{"formula": "Li4Ba3Hf2N6", "sg": "C2/m", "xc": "ML-r2SCAN", "hole mass [m_e]": 1.79}